Estimated by a model fitted to DFT

{"formula": "Pm-3m UO3(100) on P-4m2 InGaAs2(001) [zincblende (100)]", "xc": "ML-predicted r²SCAN+rVV10", "work of separation [J/m²]": 0.8}
{"formula": "Ag(001) on SiC(110) (zinc blende structure)", "xc": "ML-predicted r²SCAN+rVV10", "remark": "this method failed its lab check", "work of separation [J/m²]": 1.9}
{"formula": "hexagonal Ti₃Al(101̄0)/SiC(110) [F4̄3m] interface", "xc": "ML-predicted r²SCAN+rVV10", "remark": "this method failed a lab check: work of separation", "work of separation [J/m²]": 3.9}
{"formula": "P63/mmc Nb2GaC(0001) on P-3m1 Rb2PtC2(10-10)", "xc": "ML-predicted r²SCAN+rVV10", "remark": "this method failed a lab check: work of separation", "work of separation [J/m²]": 0.5}
{"formula": "cubic CoSi(111)/cubic SnTe(100) interface", "xc": "ML-predicted r²SCAN+rVV10", "remark": "this method failed a lab check: work of separation", "work of separation [J/m²]": 1.9}
{"formula": "Rh(111) deposited on Ni₂Si(100)", "xc": "ML-predicted r²SCAN+rVV10", "remark": "this method has passed no lab check, and failed one on pairs that react", "work of separation [J/m²]": 4.3}
{"formula": "W(111) [Pm3̄n]/rhombohedral Sb₂Te₂Se(0001) interface", "xc": "ML-predicted r²SCAN+rVV10", "remark": "this method failed a lab check: work of separation", "work of separation [J/m²]": 3.1}
{"formula": "orthorhombic FeAl₃Si₂(001)/cubic Au(110) interface", "xc": "ML-predicted r²SCAN+rVV10", "work of separation [J/m²]": 3.3}
{"formula": "orthorhombic Ru₂Si(100)/cubic Rh(100) interface", "xc": "ML-predicted r²SCAN+rVV10", "work of separation [J/m²]": 4.7}
{"formula": "P6/mmm LaZn5(10-10) on P4/nmm LaOCl(001)", "xc": "ML-predicted r²SCAN+rVV10", "remark": "this method failed a lab check: work of separation", "work of separation [J/m²]": 0.6}
{"formula": "hexagonal PtSn(101̄0)/tetragonal BaHfN₂(001) interface", "xc": "ML-predicted r²SCAN+rVV10", "remark": "this method failed a lab check: work of separation", "work of separation [J/m²]": 1.3}
{"formula": "P6/mmm VB2(10-11) on P4/mmm FePt(101)", "xc": "ML-predicted r²SCAN+rVV10", "work of separation [J/m²]": 3.5}
{"formula": "cubic PdCu₃(111)/cubic Mg₂Ge(111) interface", "xc": "ML-predicted r²SCAN+rVV10", "remark": "this method failed a lab check: work of separation", "work of separation [J/m²]": 1.8}
{"formula": "P63/mmc V2GaC(10-10) on Fd-3m LiZn(100)", "xc": "ML-predicted r²SCAN+rVV10", "work of separation [J/m²]": 1.7}
{"formula": "orthorhombic Ru₂Si(001)/cubic SrN₂O₆(110) interface", "xc": "ML-predicted r²SCAN+rVV10", "remark": "this method failed a lab check: work of separation", "work of separation [J/m²]": 1.2}
{"formula": "Ca(001) on MgO(110) (rock salt structure)", "xc": "ML-predicted r²SCAN+rVV10", "remark": "this method failed a lab check: a work of adhesion's change between two substrates", "work of separation [J/m²]": 1.7}
{"formula": "monoclinic Nb₆C₅(110)/cubic ScNi₂(111) interface", "xc": "ML-predicted r²SCAN+rVV10", "work of separation [J/m²]": 3.7}
{"formula": "cubic PaIr₃(100)/cubic SiGe(110) interface", "xc": "ML-predicted r²SCAN+rVV10", "remark": "this method failed a lab check: work of separation", "work of separation [J/m²]": 4.9}
{"formula": "tetragonal HfH₂(101)/tetragonal Ba₃SiO₅(110) interface", "xc": "ML-predicted r²SCAN+rVV10", "remark": "this method failed a lab check: work of separation", "work of separation [J/m²]": 1.4}
{"formula": "P63/mmc Nb2AlC(0001) on P-31m Ta2N(0001)", "xc": "ML-predicted r²SCAN+rVV10", "work of separation [J/m²]": 6.1}
{"formula": "hexagonal YGa₂(101̄1)/cubic HfRu(110) interface", "xc": "ML-predicted r²SCAN+rVV10", "work of separation [J/m²]": 3}
{"formula": "monoclinic Pd₇Se₂(001)/hexagonal NiSb(101̄1) interface", "xc": "ML-predicted r²SCAN+rVV10", "work of separation [J/m²]": 2.5}
{"formula": "cubic Pt(111)/tetragonal TiGa₃(001) interface", "xc": "ML-predicted r²SCAN+rVV10", "work of separation [J/m²]": 4.4}
{"formula": "cubic PaIr₃(110)/tetragonal Pt₂Si(101) interface", "xc": "ML-predicted r²SCAN+rVV10", "work of separation [J/m²]": 3.5}
{"formula": "cubic ScNi₂(100)/cubic Fe₃Al(111) interface", "xc": "ML-predicted r²SCAN+rVV10", "work of separation [J/m²]": 4.2}
{"formula": "P-6m2 ZrTe(11-20) on C2/m NbTe2(20-1)", "xc": "ML-predicted r²SCAN+rVV10", "work of separation [J/m²]": 1.3}
{"formula": "Zn(0001) deposited on BeO(112̄0)", "xc": "ML-predicted r²SCAN+rVV10", "remark": "this method failed a lab check: a work of adhesion's change between two substrates", "work of separation [J/m²]": 0.3}
{"formula": "V(110) deposited on Ti-ended Ti₂AlN(0001)", "xc": "ML-predicted r²SCAN+rVV10", "remark": "this method has passed no lab check, and failed one on pairs that react", "work of separation [J/m²]": 5.1}
{"formula": "C2/m Hf2Te(001) on I4/mmm TiAl3(112)", "xc": "ML-predicted r²SCAN+rVV10", "work of separation [J/m²]": 1.6}
{"formula": "cubic Pt(100)/cubic CsAu(110) interface", "xc": "ML-predicted r²SCAN+rVV10", "remark": "this method failed a lab check: work of separation", "work of separation [J/m²]": 1.7}
{"formula": "cubic PdGa(100)/cubic PrH₂(111) interface", "xc": "ML-predicted r²SCAN+rVV10", "work of separation [J/m²]": 1.8}
{"formula": "cubic ScPt(111)/cubic Co₂FeAl(100) interface", "xc": "ML-predicted r²SCAN+rVV10", "work of separation [J/m²]": 3.5}